Estimates from a network trained on simulations for real and hypothetical materials (not first-principles results).

Within ML-DFT-r2SCAN, TiPdZn6 in Amm2 is found to have an estimated band-gap energy of 0.00 eV.